1. La<sub>3</sub>Mg<sub>7</sub>Pt<sub>2</sub>Rh<sub>2</sub> [No. 44]: ML-r²SCAN Poisson's ratio (μ) 0.339
2. Sc2VC5 [C2]: ML-r²SCAN+U Poisson's ratio (μ) 0.271
3. Ba8Cu3Si16Ni4Pd [Imm2]: ML-r²SCAN Poisson's ratio (μ) 0.261
4. Ba2Mg7F18 [P-1]: ML-r²SCAN Poisson's ratio (μ) 0.269